Approximate values from a learned model for possibly hypothetical materials.

| compound | space group | system | functional | remark | result |
|---|---|---|---|---|---|
| Bi contact to AlN(0001) | - | - | ML-r2SCAN with HSE06 band edges | this method failed a lab check | Φ_Bn 2.0 eV |
| Sr2PdF6 | Cmce | F vacancy | ML-r2SCAN with HSE06 band edges | further charges may be stable | (0/-1) level relative to the valence band maximum 3.9 eV |
| Ba2PdF6 | Cmce | - | ML-HSE06 | - | estimated band-gap energy 4.1 eV |
| Mg(0001) on top of Si2N2O(010) (sinoite structure) | - | - | ML-r2SCAN+rVV10 | this method failed a lab check | interfacial work of separation 1.8 J/m2 |
| Hf21V2As8P6 | P-1 | - | ML-r2SCAN | - | E_f -1.1 eV atom⁻¹ |
| Ta | Pm-3n | dilute Sc solute | ML-r2SCAN | - | solution enthalpy referenced to the pure solute element 0.6 eV |
| GaP0.0625As0.9375/Al0.3125In0.6875As heterojunction, pseudomorphic on GaAs(001) | - | - | ML-HSE06 with spin–orbit coupling | this method failed a lab check | barrier height for electrons going from GaAs0.9375P0.0625 to In0.6875Al0.3125As -0.2 eV |
| ZrNiAuIn | F-43m | - | ML-PBEsol | - | E_f -0.5 eV atom⁻¹ |
| Hf2CuAl2 | C2/m | (20-1) surface | ML-r2SCAN | - | work function φ 4.0 eV |
| RbBi(CO3)2 | P21 | (001) surface, from the bulk band edges | ML-HSE06 | - | IP 6.7 eV |
| SbSi2 | R-3m | - | ML-r2SCAN | - | electrical resistivity at 300 K 37 μΩ cm |
| Na3Sn4HBrO4F3 | P-42m | - | ML-GW (G₀W₀@r2SCAN) | - | estimated band-gap energy 3.9 eV |
| Bi6RuO12 | P-1 | (1-10) surface | ML-r2SCAN | - | IP 4.5 eV |
| YGa3S6 | R-3 | (01-15) surface | an ML model of the study of adsorption in HSE06+D4 (starting from r2SCAN's structures) | - | adsorption energy E_ads of CO calculated using HSE06 with the D4 dispersion correction -0.6 eV |
| SrCu(CO3)2 | P-1 | - | ML-r2SCAN | - | conduction-band effective mass 17 m_e |
| Rh(111) deposited on perovskite CaSnO3(010), lattice match 4 | - | - | ML-r2SCAN+rVV10 | this method failed a lab check | interfacial work of separation 2.2 J/m2 |
| NaMoO2 | P-1 | - | ML-PBEsol+U | without LO-TO splitting | highest optical phonon frequency at Γ 557 1/cm |
| CuPd(110) on top of MgAl2O4(001) (spinel structure) | - | - | ML-r2SCAN+rVV10 with HSE06 band edges | - | Φ_Bn 3.6 eV |
| Ni9Cu2Ge | P4/mmm | - | ML-r2SCAN | - | estimated band-gap energy 0.0 eV |
| TmTl(110) contact on AlSb(110) | - | - | ML-r2SCAN+rVV10 with HSE06 band edges | this method failed a lab check; 4f levels left out | Φ_Bn 0.8 eV |
| RbHg5Br11 homobilayer | - | - | ML-r2SCAN+rVV10 | this method failed a lab check | work of adhesion 0.31 J/m2 |
| amorphous As48Sc33La10Mg9 oxide | - | - | an ML model of a learned potential | - | density (d) 4.1 g/cm3 |
| YC2 on CdS(10-10) | - | - | ML-r2SCAN with HSE06 band edges | this method failed a lab check | Φ_Bn -0.1 eV |
| Zr9Cu3Ru8 | Pbcn | (100) surface | ML-r2SCAN | - | surface formation energy 2.1 J/m2 |